Estimated by a model fitted to DFT

With ML-estimated r2SCAN+rVV10, we obtain for P4/mmm TiAl (110)/Pnnm CrB4 (101) a work of separation (WoS) of 4.32 J/m2.
Calculations on R-3m KBiS2(10-14) on Pnma ThS2(100) with ML-estimated r2SCAN+rVV10 yield a work of separation (WoS) of 0.41 J/m2.